Zn2Fe2Co3OF15 (P21) | ML-r2SCAN+U | distance to the next conduction band of its spin 0.02 eV
W10H12Cu2N10O2 (P21/c) | ML-r2SCAN+rVV10 | distance to the next conduction band of its spin 0.09 eV
K6Mn3Cl14 (P1) | ML-r2SCAN+U+rVV10 | distance to the next conduction band of its spin 0.74 eV
SrCaMn2O6 (I-42m) | ML-r2SCAN+U | distance to the next conduction band of its spin 0.14 eV
CoPb2Fe3(PO4)6 (P2) | ML-r2SCAN+U | distance to the next conduction band of its spin 0.04 eV
CeTlAgCBr8 (P2/m) | ML-r2SCAN+U | distance to the next conduction band of its spin 0.01 eV
Ca2MnI6 (R-3) | ML-r2SCAN+U+rVV10 | distance to the next conduction band of its spin 0.04 eV
CoW2V3(PO4)6 (P1) | ML-r2SCAN+U | distance to the next conduction band of its spin 0.07 eV
Sr3TiIrO8 (C2) | ML-r²SCAN | distance to the next conduction band of its spin 0.11 eV
Cu2Fe3Ta(PO4)6 (P1) | ML-r2SCAN+U | distance to the next conduction band of its spin 0.53 eV
CoCrO4H2 (P-3m1) | ML-r2SCAN+U | distance to the next conduction band of its spin 0.02 eV
TlNaMnTe2 (I-4m2) | ML-r2SCAN+rVV10 | distance to the next conduction band of its spin 0.05 eV
BeFeGeO4 (P4122) | ML-r2SCAN+U | distance to the next conduction band of its spin 0.57 eV
RbAgCoBr4 (I-4) | ML-r2SCAN+U+rVV10 | distance to the next conduction band of its spin 0.04 eV
HfRuF6 (P-31c) | ML-r2SCAN+U+rVV10 | distance to the next conduction band of its spin 0.02 eV
C14H28Co3N6O20P4 (P-1) | ML-r2SCAN+rVV10 | distance to the next conduction band of its spin 0.12 eV
ZnNiTiO(PO4)2 (Pnma) | ML-r2SCAN+U | distance to the next conduction band of its spin 0.00 eV
Cd3Cr9S16 (P-4m2) | ML-r²SCAN | distance to the next conduction band of its spin 0.12 eV
Ag2MnF8 (C2/m) | ML-r2SCAN+rVV10 | distance to the next conduction band of its spin 0.18 eV
Fe5CoGe2Au3O17 (I4/mmm) | ML-r2SCAN+U | distance to the next conduction band of its spin 0.07 eV
Pu4Mg2Cd5Se3S3O37 (P21/m) | ML-r2SCAN+U+rVV10 | distance to the next conduction band of its spin 0.01 eV
K2Hf3V2S2O12 (P21/c) | ML-r²SCAN | distance to the next conduction band of its spin 0.02 eV
Ce2PuB4S6O6 (P-1) | ML-r²SCAN | distance to the next conduction band of its spin 0.01 eV
RhMnF4 (I41md) | ML-r2SCAN+U | distance to the next conduction band of its spin 0.18 eV